Formula, Symmetry, Method, Formation energy with spin-orbit coupling [eV/atom]
Tb₂SiN₂, "Pnma, #62", ML-DFT (r2SCAN), -1.5